Learned estimates of DFT results for materials that may not exist (not calculations)

formula; theory; remark; valence band discontinuity ΔEv (positive if higher in Al0.375Ga0.625As) [eV]
AlxGa1−xAs (x = 0.375)/GaAs1−xSbx (x = 0.25) heterojunction, (001) orientation, at the in-plane lattice constant of InP; ML-HSE06+SOC; this method failed a lab check; -0.35